{"compound": "Cs₄K₆RbSc₅As₆O₂₈", "space_group": "P1̄, triclinic", "method": "ML-r²SCAN", "enthalpy of formation [eV atom⁻¹]": -2.35}
{"compound": "Sr3Zr6Si2Sn8Pd2", "space_group": "Immm", "system": "(001) surface", "method": "ML-r²SCAN+rVV10", "work function Φ [eV]": 2.53}
{"compound": "mercury copper oxide HgCu₃O₂", "space_group": "I4₁32, cubic", "system": "(211)-oriented surface", "method": "ML-r²SCAN+U", "surface energy σ [J m⁻²]": 0.61}
{"compound": "ordered Zn₃In₀.₅Ga₀.₅Au₄", "space_group": "P2, monoclinic", "method": "ML-r²SCAN, from the Fermi surface", "average plasma frequency ωp [eV]": 6.75}
{"compound": "LiAlSiO₄", "space_group": "C2/c, monoclinic", "system": "at a temperature of 300 K", "method": "ML-r²SCAN", "lattice thermal conductivity without isotope scattering [W/m-K]": 11.7}
{"compound": "PbTm2S4", "space_group": "Pnma", "method": "ML-r²SCAN", "remark": "without LO-TO splitting", "highest Γ-point phonon frequency [1/cm]": 338}
{"compound": "beryllium indium gallium selenide BeInGaSe₄", "space_group": "I4̄, tetragonal", "method": "ML-r²SCAN", "modulus of elasticity in shear [GPa]": 26.8}
{"compound": "Al₄CO₄", "space_group": "Cmc2₁, orthorhombic", "system": "Cl_{O} defect", "method": "ML-r²SCAN with HSE06 band edges", "remark": "further charges may be stable", "charge-state transition level (+1/0) referenced to the VBM [eV]": 4.55}
{"compound": "Ba-Ni-Cu compound Ba₆NiCu", "space_group": "P3̄1c, trigonal", "system": "diffusion of interstitial Ba, path: the easiest", "method": "ML-r²SCAN on a learned potential's paths", "Em [eV]": 0.19}
{"compound": "KAu", "space_group": "Pm-3m", "method": "ML-r²SCAN", "remark": "without LO-TO splitting", "highest Γ-point phonon frequency [1/cm]": 112}
{"compound": "Ti₃Cd₂In₂Ni₃Pt₁₈", "space_group": "P3̄m1, trigonal", "method": "ML-r²SCAN", "plasma energy [eV]": 2.76}
{"compound": "LiTa3O8", "space_group": "P21/c", "system": "(10-1) surface, from the bulk band edges", "method": "ML-r²SCAN", "VBM depth below vacuum [eV]": 9.09}